Provenance: each value below was estimated by a machine-learned model emulating the named method, and none was calculated or measured. Some random noise has been added.

Estimated film-substrate work of separation (including relaxation, with the impurity remaining on the surface where it is more stable) for Ti-ended tetragonal perovskite-type PbTiO3(100) covered first with H at an areal density of 7.7 nm^-2 and then with Co(0001) (remark: not checked against measurements) (ML-r2SCAN): 0.9 J/m2.
Next is a defect pair in germanium with one Zn atom in place of a host Ge atom next to the Zr_i defect, where ML-HSE06 puts the pair binding energy (energy of the isolated neutral defects minus that of the neutral pair) at 1.92 eV.
The interface segregation energy obtained with ML-r2SCAN for interstitial Ag at the interface between Y and Ge(111) (remark: an idealized interface) is -3.07 eV.
The ML-r2SCAN segregation energy per atom (most stable interface position minus a position inside the semiconductor) for the Be-on-Si substitution at the buried interface of Ca5Ge3-covered Si(001) (remark: an idealized interface) is -1.8 eV.
